At the ML-r²SCAN+rVV10 level, P63/mmc Nb2GaC(0001) on P63/mmc WS2(0001) (remark: this method failed a lab check) shows an interface separation energy of 2.00 J/m^2. At the ML-r²SCAN+rVV10 level, bilayer CdSnF4 (remark: this method failed a lab check) shows a separation work of 0.384 J/m^2. At the ML-DD-r²SCANH with spin-orbit coupling level, ScSbO₄ (No. 30) shows an estimated Eg of 5.42 eV. According to ML-r²SCAN, the (110) surface plane of Mn₅Ru₆Ga intermetallic (No. 65) has a NH₃ adsorption energy using the regularized-restored SCAN (r²SCAN) functional of -0.97 eV. According to ML-r²SCAN+rVV10, 1L-MoSe₂ supported on Tl(0001) has an unrelaxed work of adhesion of 0.48 J/m^2. According to ML-r²SCAN+rVV10 with HSE06 band edges, 1L-antimonene supported on VN(100) (remark: this method failed a lab check) has an n-type Schottky barrier height of 0.44 eV. According to ML-r²SCAN, Y₄HfN₄ (yttrium hafnium nitride) (No. 166) has an estimated Eg of 0.00 eV. According to ML-RPBE, the (001) surface plane of K₃₁Sc₂₉O (potassium scandium oxide) (No. 1) has an adsorption energy of OH calculated with the RPBE functional of -1.62 eV. According to ML-r²SCAN, LaPdZn₂ intermetallic (No. 63) has a plasma energy of 3.93 eV. According to ML-r²SCAN+rVV10 with HSE06 band edges, Zr(10-11)/cubic C(100) (remark: this method failed a lab check) has an n-type Schottky barrier height of 4.04 eV. According to ML-r²SCAN, ErGa₂ deposited on ZnTe(110) has an interfacial energy σ of 0.27 J/m^2. According to ML-r²SCAN+D3, a-Ge–Si–Se–S (18 at.% Ge, 31 at.% Si, 31 at.% Se and 20 at.% S) (remark: a learned potential made the glass) has an estimated electronic gap not counting tail states of 1.83 eV. At the ML-r²SCAN level, La2ScBaO (I4mm) shows a formation enthalpy of -1.16 eV/atom. At the ML-r²SCAN, quasi-harmonic to first order level, Na₂MgSi (sodium magnesium silicide) (No. 215) shows a mean linear thermal expansion coefficient at room temperature from r2SCAN of 30.4 ppm/°C. At the ML-r²SCAN+rVV10 level, amorphous tin germanium oxide (Sn₀.₅₉Ge₀.₄₁O₂) (remark: a learned potential made the glass) shows a ρ of 5.61 g/cm^3. According to ML-r²SCAN+rVV10 with HSE06 band edges, a film of CdCl₂(0001) on Sc₂O₂S(0001) has a VBO (CdCl₂ relative to Sc₂O₂S) of -3.13 eV. At the ML-r²SCAN+rVV10 level, the (110) surface plane of CaTa₂Zn₄Te₈O₂ (No. 136) shows a valence band maximum below the vacuum level of 5.39 eV. According to ML-RPBE, the (221) surface plane of Ag₅Al₃ intermetallic (No. 65) has an adsorption energy of OH calculated with the RPBE functional of -0.68 eV. According to ML-r²SCAN+rVV10, the (010) surface plane of Ag₂ZnSiSe₄ (No. 7) has a valence band maximum below the vacuum level of 5.88 eV. According to ML-r²SCAN+rVV10 with HSE06 band edges, Sr₂Nb₅O₉(001)/Zn₂SnO₄(001) [spinel (100)] (remark: this method failed a lab check) has an n-type Schottky barrier height of -0.18 eV. According to ML-r²SCAN, NiRhSb6 (C2/m) has an estimated Eg of 0.00 eV. At the ML-r²SCAN level, Ca₂In deposited on GaN(10-10) shows an interfacial energy σ of 0.38 J/m^2. At the ML-GGA-PBEsol level, Cr₃Fe₂₁Ni₈ intermetallic (No. 164) shows a bulk modulus K of 219 GPa. According to ML-r²SCAN, a-Co–C–H (44 at.% Co, 27 at.% C and 29 at.% H, 2.160 g/cc) (remark: a learned potential made the glass) has a total dielectric constant (electronic + ionic) of 13.9.